Surrogate-model predictions

2H-MoS2 in P63/mmc, Ge_Mo-Ge_Mo complex by ML-predicted HSE06 → binding energy (positive if they attract) (Ge_Mo(-1) + Ge_Mo(-1) → Ge_Mo–Ge_Mo(-2)) -0.07 eV
Hf0.5Zr0.5O2 in hafnia's polar orthorhombic form, with Hf and Zr in alternate (001) planes, Li atom at an interstitial site beside an O vacancy by ML-HSE06 (remark: shallow levels aren't counted) → ε(+3/+1) measured down from the conduction band edge 2.1 eV
4H-SiC, Se on C's site next to Zn on Si's site by estimated HSE06 → binding energy (positive if they attract) (Se_C(+2) + Zn_Si(-2) → Se_C–Zn_Si(0)) 2.75 eV
alpha-GaN, complex of calcium on the gallium site and interstitial manganese by ML-HSE06 → energy released by the reaction Ca_Ga(-1) + Mn_i(+1) → Ca_Ga–Mn_i(0) 0.93 eV
rutile SnO2, Mn atom at an interstitial site in the +4 charge state by ML-estimated HSE06 → activation energy for migration 0.88 eV
α-Al2O3 in R-3c, P_O-Sn_Al pair by estimated HSE06 (remark: shallow levels aren't counted) → (+5/+4) level measured from the valence band maximum 0.27 eV
zinc-blende CdTe, Y_Cd substitution next to interstitial beryllium by ML-estimated HSE06 → association energy for Y_Cd(+1) + Be_i(+2) → Y_Cd–Be_i(+3) -0.6 eV
β-Si3N4, one Ti atom in place of a host Si atom immediately neighbouring Ta on the Si sublattice by ML-predicted HSE06 → binding energy for Ta_Si(0) + Ti_Si(-1) → Ta_Si–Ti_Si(-1) 0.77 eV
beta-Ga2O3 in C2/m, aluminum on the gallium site paired with molybdenum on the gallium site by estimated HSE06 (remark: shallow levels aren't counted) → energy of the +1/0 transition above the valence band top 3.13 eV
monoclinic HfO2 in P21/c, Mo substituting for Hf immediately neighbouring interstitial Fe by ML-estimated HSE06 (remark: shallow levels aren't counted) → transition level above valence band (+4/+3) 1.92 eV
monoclinic ZrO2, In_Zr-Nb_Zr complex by ML-estimated HSE06 (remark: shallow levels aren't counted) → +1/0 level, VBM-referenced 0.41 eV
α-quartz SiO2 in P3221, S at a site normally held by O adjacent to Be substituting for Si by ML-HSE06 (remark: shallow levels aren't counted) → transition level above valence band (+3/+2) 0.65 eV
diamond-cubic Ge, W occupying one Ge site with a single Si atom replacing Ge as its nearest neighbour by ML-predicted HSE06 → binding energy of the +1 complex -0.09 eV
Si-I, Ni at an interstitial site immediately neighbouring one Co atom in an interstitial position by estimated HSE06 → energy gain upon Co_i(+1) + Ni_i(0) → Co_i–Ni_i(+1) 0.11 eV
orthorhombic YF3, Te interstitial carrying total charge 0 by ML-predicted HSE06 → migration barrier 0.73 eV
B1 MgO, nearest-neighbor pair of interstitial N and Li in place of one Mg atom by ML-HSE06 (remark: shallow levels aren't counted) → -1/-2 level, VBM-referenced 3.79 eV
C in Fd-3m, Zn_C substitutional defect next to Zn at a site normally held by C by surrogate HSE06 → binding energy for E_F pinned at the valence band's top 4.4 eV
wurtzite BeO, nearest-neighbour configuration of an interstitial Cu atom and F occupying one O site by ML-HSE06 → binding energy at E_F = the valence band's top -1.54 eV
wurtzite AlN, Ca on Al's site next to interstitial N by ML-HSE06 (remark: shallow levels aren't counted) → transition level above valence band (-2/-4) 5.32 eV